Q: What does ML-r2SCAN meta-GGA give for InIrO4 in P21/c?
A: The F_vib including zero-point energy at 200 K is 59.0 meV per atom.